Estimates from a network trained on simulations (not first-principles results).

YHf3V4Ir8 (space group P4/mmm) by ML-r2SCAN meta-GGA => magnon energy bandwidth 357 meV
La3InTiTe7 (space group P1) by ML-r2SCAN meta-GGA => frequency of the highest phonon mode 211 cm⁻¹
Y4Zn4Ag2Ge4Ir3 (space group Pnma) by ML-r2SCAN meta-GGA => absorption cross section per unit volume of a small sphere in water from 700 to 1350 nm 4.87 μm²/μm³
Nb3Au2/InGaAs2(001) metal-semiconductor junction by ML-r²SCAN with HSE06 band edges (remark: this method failed a lab check) => Schottky barrier to the valence band 0.56 eV
CsYMgSe3 (space group Cmcm) by ML-r²SCAN with spin–orbit coupling => valence-band spin splitting Δ_v 0.00 meV
Ti6Zn5In5Ir (space group I4/mmm) by ML-r2SCAN meta-GGA => Poisson's ratio σ 0.276
Y4InGe3 (space group Pmm2) by ML-r2SCAN meta-GGA => Debye temperature 339 K
SrY4Ru5 (space group P4/mmm) by ML-r2SCAN meta-GGA => interband contribution to ε_2 at 0.5 eV 48